Machine-learning estimates, not calculations

NiAl(110)/BeO(10−10) by surrogate r2SCAN+rVV10 (remark: this method failed a lab check: a work of adhesion's change between two substrates) -> interfacial work of separation 0.74 J m⁻²
Cmcm La3TaO7(001) on I-42d CuAlSe2(110) by surrogate r2SCAN+rVV10 -> interfacial work of separation 1.32 J m⁻²
Ir3Si4(100) [Pnma]/LiPb(10-11) [R-3m] stack by surrogate r2SCAN+rVV10 -> interfacial work of separation 1.99 J m⁻²
Pm-3m ThRh3(110) on F-43m TiPtGe(100) by surrogate r2SCAN+rVV10 (remark: this method failed a lab check: work of separation) -> interfacial work of separation 3.97 J m⁻²